1. orthorhombic NiCu4P2 (space group Pbcm), (100)-oriented surface: ML-r²SCAN+rVV10 electron work function 4.95 eV
2. ScNbC2 (space group R-3m), (10-14) surface: ML-DFT-r2SCAN electron work function 4.23 eV
3. FeRh6Al (space group C2/m), (001) surface: ML-DFT-r2SCAN electron work function 4.62 eV
4. rhombohedral Ta2Cr2C3 (space group R-3m), (10-11)-oriented surface: ML-DFT-r2SCAN electron work function 3.87 eV
5. orthorhombic LaYCo2Ge4 (space group Amm2), (013)-oriented surface: ML-DFT-r2SCAN electron work function 3.91 eV
6. orthorhombic La3AgAu3 (space group Imm2), (211)-oriented surface: ML-DFT-r2SCAN electron work function 3.00 eV
7. tetragonal Nb4B5 (space group I4/m), (103)-oriented surface: ML-DFT-PBEsol electron work function 4.28 eV
8. RbPb2Sn2 (space group I4/mmm), (001) surface: ML-r²SCAN+rVV10 electron work function 2.81 eV